Neural-network predictions for materials that may not exist (not first-principles results)

ML-r2SCAN and r2SCAN+rVV10 run on monoclinic LaMgZrAsSe6 in C2, no. 5 finished: static ε_r = 27.5
ML-r2SCAN+rVV10 run on MoSi2(101)/Mn2Si3(100) [Pnma] (remark: this method failed a lab check) finished: work of separation = 3.29 J/m²
ML-r2SCAN run on cubic La3Y2 in Im-3m, no. 229 finished: compression modulus = 27.7 GPa
ML-r2SCAN+rVV10 run on monolayer TiS3 contacted by Sn(100) finished: work of adhesion W_adh for rigid separation = 0.43 J/m²
ML-r2SCAN+rVV10 run on monolayer Bi2Se3 contacted by NbS2 finished: work of adhesion W_adh for rigid separation = 0.27 J/m²
ML-r2SCAN+rVV10 with HSE06 band edges run on Pd(001)/GeO2(0001) (quartz type) interface finished: φ_Bn = 0.57 eV
ML-r2SCAN run on crystalline CdNb/a-HfO2 gate stack, interfacial oxygen 2 nm⁻² (remark: a learned potential made the glass) finished: work of adhesion W_ad for rigid separation = 2.71 J/m²
ML-HSE06 + SOC run on interface of InAs with Cd0.25Mg0.75S0.3125Se0.6875 (substrate: InP(110)) (remark: this method failed a lab check) finished: conduction band lineup (Cd0.25Mg0.75S0.3125Se0.6875 measured from InAs) = 0.82 eV
ML-r2SCAN run on orthorhombic UCu4Si2 in Cmmm, no. 65 finished: elastic shear modulus = 69 GPa
ML-HSE06 + SOC run on interface of GaAsSb (81.25% Sb) with AlGaSb (81.25% Al) (substrate: Ge(110)) (remark: this method failed a lab check) finished: conduction band lineup (Al0.8125Ga0.1875Sb measured from GaAs0.1875Sb0.8125) = -0.15 eV
ML-r2SCAN run on MgHfPtZn in F-43m finished: compression modulus = 135 GPa
ML-r2SCAN+U run on monoclinic NaCu3MnTeO6 in C2, no. 5 finished: predicted band gap = 0.97 eV
ML-HSE06 with spin-orbit coupling where it matters, over all directions run on triclinic NbAsAu2O8 in P1, no. 1 finished: CBM effective mass = 1.08 m₀
ML-RPBE run on Sc2Ni2BeTe in I-42d, (102) surface finished: RPBE ΔE_ads(*H) = -0.75 eV
ML-r2SCAN run on Ga35BN36 in P3m1 finished: static ε_r = 10.1
ML-r2SCAN run on non-crystalline 69HfO2·23SiO2·8SrO (remark: a learned potential made the glass) finished: total dielectric constant (electronic + ionic) = 13.9
ML-r2SCAN run on monoclinic Ba2TaAg2 in C2/m, no. 12 finished: elastic shear modulus = 12.2 GPa
an ML model of a dielectric-dependent hybrid + SOC run on BiScO3/BaZr0.5Sn0.5O3 on KNbO3(001) (remark: this method failed a lab check) finished: conduction band lineup (BaZr0.5Sn0.5O3 measured from BiScO3) = 1.94 eV
ML-r2SCAN run on a-Co43Fe41Zr6B10 (remark: a learned potential made the glass) finished: per-atom formation energy = 0.02 eV per atom
ML-r2SCAN+rVV10 run on amorphous Si42Al37Ba21 oxide (remark: a learned potential made the glass) finished: per-atom formation energy = -3.18 eV per atom
ML-r2SCAN run on TaRh3 on BP(001) finished: specific interface energy γ_i = 1.33 J/m²
ML-r2SCAN+rVV10 run on triclinic AgZn8Cd7Se8Te8 in P1, no. 1 finished: compression modulus = 52 GPa
ML-HSE06 + SOC run on interface of CdHgS (6.25% Cd) with In0.125Al0.875As0.5625Sb0.4375 (substrate: InP(001)) (remark: this method failed a lab check) finished: valence band lineup (Cd0.0625Hg0.9375S measured from In0.125Al0.875As0.5625Sb0.4375) = -0.60 eV
ML-r2SCAN+rVV10 with HSE06 band edges run on Mo2N(001)/La2O2S(0001), coincidence cell 2 (remark: this method failed a lab check) finished: φ_Bn = 1.01 eV
ML-HSE06 run on (111) orthorhombic Be2NbN3 surface in Cmc21, no. 36, from the bulk band edges finished: ionisation energy = 6.25 eV
ML-HSE06 run on trigonal LuYCu2O4 in P-3m1, no. 164 finished: predicted band gap = 3.94 eV
ML-r2SCAN run on monoclinic Al4HfO8 in C2/m, no. 12 finished: α_V/3 at 300 K = 3.4 10⁻⁶/K
ML-HSE06 run on tetragonal TbPO4 in I41/amd, no. 141, N_O (remark: further charges may be stable; 4f levels left out) finished: acceptor ionization energy (-/0) = 2.84 eV
ML-r2SCAN run on (10-10) hexagonal ZnMn3O7 surface in P63, no. 173 finished: surface formation energy = 1.16 J/m²
ML-r2SCAN with HSE06 band edges run on YPt2 on GaN(000-1) (remark: this method failed a lab check) finished: φ_Bn = 0.34 eV
ML-r2SCAN+U run on triclinic Ba2Co(SO3)3 in P-1, no. 2 finished: elastic shear modulus = 19.9 GPa
ML-HSE06 run on orthorhombic MgBeO2 in Pmc21, no. 26, Cr_Mg (remark: further charges may be stable) finished: (0/+) level relative to the valence band maximum = 3.66 eV